SnPtNd (space group P-62m) was studied in ML-DFT (r2SCAN), where its reflectance (λ = 450 nm) equals 47.4 %.
Bi26Ta3Sb8 (space group I-43d) was studied in ML-r2SCAN+rVV10, where its reflectance (λ = 450 nm) equals 65.2 %.
Zn3Ir4VTi2 (space group P4/mmm) was studied in ML-DFT (r2SCAN), where its reflectance (λ = 450 nm) equals 55.4 %.
MnCo3Al2 (space group Cmmm) was studied in ML-DFT (r2SCAN), where its reflectance (λ = 450 nm) equals 48.8 %.
Within ML-DFT (r2SCAN), PbCuPSe2 (space group R3m) is found to have a reflectance (λ = 450 nm) of 37.9 %.
Within ML-DFT (r2SCAN), MgCuAg3GePd13 (space group Pm) is found to have a reflectance (λ = 450 nm) of 54.8 %.
Within ML-DFT (r2SCAN), Co3GaZn3Sr4Sb (space group Fm-3m) is found to have a reflectance (λ = 450 nm) of 47.7 %.
Within ML-DFT (r2SCAN), AlCoSi3RuW (space group C2/m) is found to have a reflectance (λ = 450 nm) of 44.8 %.
Within ML-DFT (r2SCAN), InMg5 (space group Cmmm) is found to have a reflectance (λ = 450 nm) of 86.8 %.
Within ML-DFT (r2SCAN), ZnIr5NiLi3 (space group Cm) is found to have a reflectance (λ = 450 nm) of 62.2 %.
Within ML-DFT (r2SCAN), Sc2InZnY4 (space group R-3m) is found to have a reflectance (λ = 450 nm) of 48.2 %.
Within ML-DFT (r2SCAN), Au8La (space group I4/mmm) is found to have a reflectance (λ = 450 nm) of 43.1 %.
Within ML-DFT (r2SCAN), Sn6Fe2Lu6La5 (space group Pnnm) is found to have a reflectance (λ = 450 nm) of 45.1 %.
In2Rh3La5 (space group I213) was studied in ML-DFT (r2SCAN), where its reflectance (λ = 450 nm) equals 50.5 %.
Within ML-DFT (r2SCAN), TlAg2Na (space group Pmma) is found to have a reflectance (λ = 450 nm) of 69.6 %.
Within ML-DFT (r2SCAN), Pt2InMn3Mg4 (space group R3m) is found to have a reflectance (λ = 450 nm) of 52.7 %.